crystal	symmetry	method	ionization energy [eV]
LaMnN2(201)	C2, no. 5	ML-r2SCAN+rVV10	3.09